Estimated by a model fitted to DFT

cubic Nb3Ge (111) on trigonal InSiTe3 (0001) by estimated r2SCAN+rVV10 (remark: this method failed a lab check: work of separation) -> work of separation 2.38 J/m²
tetragonal NbPd3 (001) on rock-salt InTe (100) by estimated r2SCAN+rVV10 -> work of separation 2.13 J/m²
fcc Pt (111) on cubic LaMg (110) by estimated r2SCAN+rVV10 -> work of separation 4.6 J/m²
fcc Al (100) on palmierite-type Sr3V2O8 (0001) by estimated r2SCAN+rVV10 (remark: this method failed a lab check: work of separation) -> work of separation 0.64 J/m²
cubic InSb (110) on trigonal MgBr2 (0001) by estimated r2SCAN+rVV10 -> work of separation 0.15 J/m²
hexagonal WN (10-10) on tetragonal VNi3 (001) by estimated r2SCAN+rVV10 -> work of separation 3.26 J/m²
cubic LuMg (100) on orthorhombic CuSbS2 (001) by estimated r2SCAN+rVV10 (remark: this method failed a lab check: work of separation) -> work of separation 4.31 J/m²
MAX-phase Ti2AlN (0001) on cubic Fe3O4 (111) by estimated r2SCAN+rVV10 -> work of separation 4.26 J/m²
antiperovskite Na3OCl (110) on stannite Cu2CdSnTe4 (101) by estimated r2SCAN+rVV10 -> work of separation 0.79 J/m²
cubic Cu3TaS4 (100) on tetragonal AlGaAs2 (001) [zincblende (100)] by estimated r2SCAN+rVV10 -> work of separation 1 J/m²
orthorhombic ScGe2 (010) on C15 HfMo2 (110) by estimated r2SCAN+rVV10 -> work of separation 4.33 J/m²
fcc Pt (111) on fcc Pd (100) by estimated r2SCAN+rVV10 -> work of separation 3.67 J/m²
R-3m LiCoO2(0001) on Pn-3m Ag2O(110) by estimated r2SCAN+rVV10 -> work of separation 1.68 J/m²
hexagonal YGa2 (10-11) on tetragonal TaMoN (001) by estimated r2SCAN+rVV10 -> work of separation 1.46 J/m²
Al3Sc (111) on a TaN-terminated ε-TaN-type TaN (11−21) substrate by estimated r2SCAN+rVV10 (remark: this method has passed no lab check, and failed one on pairs that react) -> work of separation 2.4 J/m²
Pm-3m YPt3(100) on Fm-3m TaC(100) by estimated r2SCAN+rVV10 -> work of separation 3.2 J/m²
monoclinic Ti8Se3 (20-1) on orthorhombic V3B4 (001) by estimated r2SCAN+rVV10 -> work of separation 4.97 J/m²
orthorhombic SrSnO3 (010) on cubic ZnSe (110) by estimated r2SCAN+rVV10 -> work of separation 0.97 J/m²
cubic ZrN (100) on tetragonal Mo5Ge3 (110) by estimated r2SCAN+rVV10 -> work of separation 2.38 J/m²
cubic YPt3 (110) on orthorhombic Na2S5 (110) by estimated r2SCAN+rVV10 (remark: this method failed a lab check: work of separation) -> work of separation 1.71 J/m²
tetragonal NbAs (001) on cubic TaIr3 (100) by estimated r2SCAN+rVV10 -> work of separation 5.3 J/m²
I4/mcm TlInTe2(100) on P3121 AlPO4(0001) by estimated r2SCAN+rVV10 -> work of separation 0.39 J/m²
cubic LuS (100) on C15 MgCu2 (100) by estimated r2SCAN+rVV10 -> work of separation 1.62 J/m²
zinc-blende AlSb (110) on tetragonal BaZrN2 (001) by estimated r2SCAN+rVV10 -> work of separation 0.64 J/m²
cubic TiIr3 (110) on orthorhombic ZnGeN2 (010) by estimated r2SCAN+rVV10 (remark: this method failed a lab check: work of separation) -> work of separation 2.88 J/m²
orthorhombic Ti6Ge5 (010) on cubic YMg (110) by estimated r2SCAN+rVV10 -> work of separation 2.45 J/m²
P-3m1 PtTe2(0001) on R-3m MgCN2(01-12) by estimated r2SCAN+rVV10 (remark: this method failed a lab check: work of separation) -> work of separation 0.29 J/m²
hexagonal Pt2B (10-10) on MAX-phase V2GaC (0001) by estimated r2SCAN+rVV10 -> work of separation 5.24 J/m²
cubic Co2MnGa (100) on zinc-blende AlSb (100) by estimated r2SCAN+rVV10 (remark: this method failed a lab check: work of separation) -> work of separation 2.78 J/m²
hexagonal LaCu2 (10-10) on hexagonal WSe2 (0001) by estimated r2SCAN+rVV10 (remark: this method failed a lab check: work of separation) -> work of separation 1.02 J/m²
Cmm2 V2MoO8(010) on Cmc21 ZrGeTe4(010) by estimated r2SCAN+rVV10 -> work of separation 0.53 J/m²
I4/mmm In(101) on P63/mmc Os(0001) by estimated r2SCAN+rVV10 -> work of separation 3 J/m²